Machine-learning estimates, not calculations

hexagonal LiPd(0001)/monoclinic HfS3(001)
functional: ML-predicted r2SCAN+rVV10
remark: this method failed a lab check: work of separation
work of separation: 2.1 J/m²

cubic Ta3Al2C(100)/cubic NaF(100)
functional: ML-predicted r2SCAN+rVV10
remark: this method failed a lab check: work of separation
work of separation: 1 J/m²

trigonal PtSe2(0001)/trigonal SrMg2N2(0001)
functional: ML-predicted r2SCAN+rVV10
remark: this method failed a lab check: work of separation
work of separation: 0.8 J/m²

cubic HfC(100)/tetragonal MoSi2(101)
functional: ML-predicted r2SCAN+rVV10
work of separation: 2.5 J/m²

tetragonal SrGa4(103)/hexagonal CdS(10-10)
functional: ML-predicted r2SCAN+rVV10
remark: this method failed a lab check: work of separation
work of separation: 0.9 J/m²

Pnma Co2Si(100) on C2/m In2Si2O7(110)
functional: ML-predicted r2SCAN+rVV10
remark: this method failed a lab check: work of separation
work of separation: 2 J/m²

AuCu3-type TmIn3(100)/tetragonal TiGa3(101)
functional: ML-predicted r2SCAN+rVV10
work of separation: 2.2 J/m²

Pnma YScO3(100) on F-43m AlAs(110)
functional: ML-predicted r2SCAN+rVV10
work of separation: 1.9 J/m²